Machine-learning estimates, not calculations

- crystalline InGaZnO4, with Ga and Zn ordered in rows, Hf occupying one In site paired with Re occupying one Zn site at nearest-neighbour distance: ML-HSE06 (remark: shallow levels aren't counted) ε(+3/+2) above the valence band maximum 2.33 eV
- diamond cubic Si (Fd-3m), Sb occupying one Si site directly beside a single Cr interstitial: surrogate HSE06 (remark: shallow levels aren't counted) ε(+2/+1) − E_V 0.7 eV